A fitted model's guesses for materials that may not exist.

[ML-r2SCAN] AlHf2Ni2 [P4/mbm]: Debye temperature = 341 K
[ML-r2SCAN+U and HSE06] BaCl7NiSc [Cc]: thin-film piezo coefficient e31f (max.) = 0.112 C/m²
[ML-r2SCAN+rVV10] Ge7HfSc2Te12 [C2/m]: Young modulus = 66 GPa
[ML-r2SCAN+SOC] Nb2O5 [C2/m]: valence-band spin-splitting coefficient α = 0.0000 eV Å
[ML-LDA] YPbSnGe [Cmcm]: density of states at the Fermi level = 0.433 per eV per atom
[ML-r2SCAN+rVV10] P-6m2 NbN(10-10) on I4/mcm RbN3(112): shortest interatomic distance across the interface = 2.31 angstrom
[ML-r2SCAN+rVV10] PtS4Si [Imm2]: formation energy per atom including spin-orbit coupling = -0.56 eV/atom
[ML-r2SCAN] Au6LaZr2 [P6/mmm]: lowest Drude plasma frequency = 3.52 eV
[ML-r2SCAN shifted to the HSE06 gap] Ca11Pb3Sn11Sr6 [C2]: predicted absorption edge offset above E_g = 0.218 eV
[ML-r2SCAN+U] N2O7V(001) surface [P4/ncc], from the bulk band edges: electron affinity χ = 5.68 eV
[ML-r2SCAN] AsCo4Cr4 [Amm2]: reflectance at a wavelength of 450 nm = 59.1 %
[ML-r2SCAN] Mg2YbVO6 [P21/c], at 300 K: wave-like tunneling share of κ_L in percent = 23.7
[ML-r2SCAN+SOC] Sc3ZnCd3S6F5 [P-1]: E_g (r2SCAN+SOC) = 2.33 eV
[ML-HSE06] Be15Te12SeS2 [I4/mmm]: predicted direct gap E_g,dir with spin-orbit coupling included = 1.94 eV
[ML-r2SCAN] Au2Hf2P [Cmmm]: optical absorption per unit volume of a small spherical particle in water between 400 and 700 nm = 14.2 μm²/μm³
[ML-r2SCAN] In2PdRh5 [I4/mcm]: imaginary part of the interband dielectric function at 1 eV = 63